Predictions of a model fitted to DFT for real and hypothetical materials.

Hf3ZrPt12 (P-1, No. 2) by ML-DFT-r2SCAN => bare plasma frequency ωpl 2.6 eV
single-layer h-BN/Sb (0001) by ML-r²SCAN+rVV10 => work of separation without relaxation 0.2 J m⁻²
single-layer α-In2Se3 (tetrahedral In down)/Mo (111) by ML-r²SCAN+rVV10 => work of separation without relaxation 4.8 J m⁻²
amorphous 90SiO2-10BaO (mol%) by ML-r²SCAN with HSE06's shift (remark: a learned potential made the glass; this method failed a lab check) => estimated E_Tauc 6.8 eV